Estimates, from a fitted model

# ML-estimated thermal conductivity k [W m⁻¹ K⁻¹]; ML-estimated bulk modulus [gigapascals]
Na3CuBr3Cl2: 1.12, 19.1
TlIn0.9Ga0.1Te2: 0.407, 20.5
Mn2Pd3H8Br2O12: 2.38, 35.0
Sc10O3: 5.8, 91
Li7Al3O8: 5.3, 91
CsBaBi3O6: 0.83, 30.2
KYHgO3: 2.36, 72
CsBiTe2: 0.57, 26.2
KCdBi3: 10.4, 30.2
Cu3NbS3.91Se0.09: 3.77, 43.2
CrAs2: 6.4, 121
Ba4Dy3ErO10: 1.23, 104
SrY2Se4: 1.78, 57
Ba0.83Sr0.17F2: 3.14, 59
CsH3BrCl3: 0.66, 8.6
Ge4As3: 5.9, 49.0
Y2HgO4: 3.20, 124
NbAsF10: 1.22, 10.2
Li16.42Si0.8Ga3.2 (Cmcm, #63): 19.6, 24.1
CoSbO: 6.3, 147
LaAsF8 (P2_1/m, #11): 1.50, 30.3
NaDyF4: 4.23, 76
SmYO3: 2.53, 150
Cd0.38Mn0.62Te: 1.61, 36.8